Approximate values from a learned model for real and hypothetical materials:

Within ML-r2SCAN+rVV10 with HSE06 band edges, a Sn-on-S antisite (Sn_S) in orthorhombic BaSnS3 (Pnma) (remark: further charges may be stable) is found to have a (0/-) thermodynamic transition level above the valence band edge of 1.40 eV.
Nb on Mo's site in MoTe2 (P-6m2) was studied in ML-HSE (remark: further charges may be stable), where its (0/-) thermodynamic transition level above the valence band edge equals 0.20 eV.
Sn on O's site in ScVO4 (Cmcm) was studied in ML-HSE (remark: further charges may be stable), where its (0/-) thermodynamic transition level above the valence band edge equals 3.81 eV.
A Li-on-Ca substitution (Li_Ca) in fluorite calcium fluoride was studied in ML-DD-RSH-CAM (remark: further charges may be stable), where its (0/-) thermodynamic transition level above the valence band edge equals 3.52 eV.
Within ML-HSE, a Li-on-Ca substitution (Li_Ca) in cubic Ca6HfO8 (Fm-3m) (remark: further charges may be stable) is found to have a (0/-) thermodynamic transition level above the valence band edge of 0.71 eV.
A Fe-on-Ga substitution (Fe_Ga) in monoclinic Ga4SnSe7 (Pc) was studied in ML-HSE (remark: further charges may be stable), where its (0/-) thermodynamic transition level above the valence band edge equals 0.82 eV.
Within ML-HSE, interstitial H in Bi4Ti3O12 (Pc) (remark: further charges may be stable) is found to have a (0/-) thermodynamic transition level above the valence band edge of 3.62 eV.
A Ga-on-Ge antisite (Ga_Ge) in tetragonal AgGaGeO4 (I-4) was studied in ML-HSE (remark: further charges may be stable), where its (0/-) thermodynamic transition level above the valence band edge equals 0.85 eV.